About these data: all values are estimated by a machine-learned model of the named method and are neither calculated nor measured. Some random noise has been added.

For the RuAl(110)/Sr-terminated SrHfO3(101) interface with 0.15 ML of manganese (remark: this method failed a lab check: a work of adhesion's change between two substrates), we find the ML-estimated r²SCAN+rVV10 work of separation after relaxation to be about 1.76 J/m^2.
Here the work of adhesion (energy per area to part the interface into relaxed surfaces, leaving the impurity where the energy is lower) for the Pd(111)/tetragonal zirconia-structured ZrO2(001) stack with chlorine impurities at 1.4e15 cm⁻² between the layers (remark: this method failed a lab check: a work of adhesion's change between two substrates) is given by ML-estimated r²SCAN+rVV10 as 0.8 J/m^2.
As for an overlayer of Pt3Sn(111) on V-terminated VB2(0001) with 6.0e14 atoms/cm² of aluminum at the buried interface (remark: this method has passed no lab check, and failed one on pairs that react), the film-substrate work of separation (including relaxation, with the impurity remaining on the surface where it is more stable) with ML-estimated r²SCAN+rVV10 comes out at about 4.5 J/m^2.
What does ML-estimated r²SCAN+rVV10 give for the interfacial work of separation of the W(110)/V2C(111) stack with hydrogen at 11.2 atoms per nm² between the layers (remark: this method has passed no lab check, and failed one on pairs that react)? 3.5 J/m^2.
In the case of a layer of Pb(001) on a substrate of NiSi(111) with oxygen at a dose of 9.7e14 cm^-2 sandwiched between them (remark: this method has passed no lab check, and failed one on pairs that react), the work of separation from ML-estimated r²SCAN+rVV10 is 0.50 J/m^2.
The predicted relaxed work of separation (cost per unit area of detaching the film, with the impurity on the more favourable face) for the CuZn(110)-on-CoSi2(111) interface carrying an amount of oxygen equivalent to 0.12 ML (remark: not checked against measurements), using ML-estimated r²SCAN, is 1.8 J/m^2.
Going by ML-estimated r²SCAN, the separation energy per unit area (after relaxation, impurity kept on the side that minimizes the energy) for an interface holding 5.2 atoms/nm² of boron between RuAl(110) and VC(001) (remark: not checked against measurements) should be about 2.5 J/m^2.
With ML-estimated r²SCAN, the interfacial work of separation (both surfaces relaxed, impurity retained by the one that binds it more strongly) for S-terminated Ti2SC(0001) coated with Pd(111), with 3.2 atoms of aluminum per square nanometre at the boundary (remark: not checked against measurements) is 1.2 J/m^2.
According to ML-estimated r²SCAN+rVV10, the relaxed film-substrate work of separation for Ni(001) bonded to tetragonal zirconia-structured ZrO2(101) with 13.2 atoms/nm² of magnesium in between (remark: this method failed a lab check: a work of adhesion's change between two substrates) equals 1.1 J/m^2.
As for a layer of Co(0001) on a substrate of Al-terminated V2AlC(0001) with 6.0 atoms/nm² of titanium sandwiched between them (remark: this method has passed no lab check, and failed one on pairs that react), the work of adhesion (energy per area to part the interface into relaxed surfaces, leaving the impurity where the energy is lower) with ML-estimated r²SCAN+rVV10 comes out at 2.1 J/m^2.
In this work, the work of adhesion (energy per area to part the interface into relaxed surfaces, leaving the impurity where the energy is lower) for CuAu(101) deposited over 3.8e14 atoms/cm² of oxygen on Nb2C(01-11) (remark: not checked against measurements) at the ML-estimated r²SCAN level is about 1.1 J/m^2.
Estimated relaxed separation work for the Rh(111)/Ti-terminated Ti3SiC2(0001) junction incorporating 10.6 fluorine atoms per square nanometre (remark: not checked against measurements) (ML-estimated r²SCAN): 0.0 J/m^2.
Turning to the Nb(110)-on-Zr-terminated CaZrO3(010) interface carrying nitrogen impurities at 5.5e14 cm⁻² (remark: this method failed a lab check: a work of adhesion's change between two substrates), the ML-estimated r²SCAN+rVV10 relaxed separation energy per unit area amounts to 1.77 J/m^2.
